Rough figures, taken from calculations and perturbed at random.

The change in n-type Schottky barrier height for Ge-site Ga at the junction of amorphous Ti0.50Ge0.50 with Ge (sample no. 1, layer 1, site no. 1, local environment: 1 Ti, 4 Ge), according to approximate r2SCAN (VASP, relaxed), is about -0.01 eV.
As for substitutional Se on Si site 3 (4 Si neighbours) in plane 3 of the a-Ti0.50(Si,Ge)0.50/Si0.5Ge0.5 interface (wide sample 6), the E_seg (bulk → site) with approximate HSE06 with spin–orbit coupling comes out at -1.00 eV.
The E_bind for neutral pair from neutral constituents (positive = bound) obtained with approximate HSE06 for a Ti–H defect pair (Ti_Hf–H_i) in monoclinic ordered Hf0.5Zr0.5O2 (Pc, no. 7, an ordered alloy) is about 2.4 eV.
System: Sn in place of Ge at the interface of GaAs on Ge(110) (0.73×10¹⁴ per cm²); functional: approximate r2SCAN; band offset shift (GaAs − Ge): 0.01 eV.
The 3D migration barrier that approximate HSE06 assigns to Cr diffusing interstitially in zinc-blende ZnSe (charge state +2, unpaired electrons: 4) is 0.73 eV.
The approximate r2SCAN data give the partitioning energy (bulk AlAs minus bulk GaAs) for H_i at the AlAs/GaAs(001) heterointerface (1.56×10¹⁴ per cm²) (remark: a nearly equal site gives another shift) as about -0.10 eV.
Based on approximate HSE06 with spin–orbit coupling, the VBO (MgTe − Zn0.5Cd0.5Te) for the interface of MgTe with ZnxCd1−xTe (x = 0.5) (substrate: CdTe(001)) is estimated at -0.9 eV.
Using approximate HSE06, we find that the E_bind for neutral pair from neutral constituents (positive = bound) for a Ga–O defect pair (Ga_Al–O_i) in sapphire (Al2O3) is 0.84 eV.
For P substituting for Si in the film (site 1, 2 Ti and 4 Si neighbors) of the amorphous Ti0.50Si0.50/Si contact (wide sample 4), the approximate HSE06 with spin–orbit coupling change in n-type Schottky barrier height is about 0.08 eV.
